ML estimates for materials that may not exist (not first-principles results)

Calculations on monoclinic Nb2KPSe10 (space group Cm, monoclinic) with ML-HSEsol yield a predicted E_g of 1.76 eV.